Surrogate-model predictions

{"compound": "β′-TaRu(101) on orthorhombic scandium digermanide (010)", "method": "ML-estimated r2SCAN+rVV10", "interfacial work of separation [J/m^2]": 3.93}
{"compound": "trigonal Ti₆O(10-10) on tetragonal MnIr(112)", "method": "ML-estimated r2SCAN+rVV10", "interfacial work of separation [J/m^2]": 4.52}